Estimated by a model fitted to DFT

Compound & Space group & Case & Method & Result \\
\hline
alpha-Al2O3 & R-3c & In on Al's site next to Sn on Al's site & estimated hybrid DFT (HSE06) & binding energy (positive if they attract) (In_Al(-2) + Sn_Al(-1) → In_Al–Sn_Al(-3)) 0.1 eV \\
cubic GaAs & - & C incorporated on the Ga sublattice paired with an interstitial Cr atom (C_Ga–Cr_i) & ML-predicted hybrid DFT (HSE06) & binding energy (positive if they attract) (C_Ga(0) + Cr_i(0) → C_Ga–Cr_i(0)) 1.15 eV \\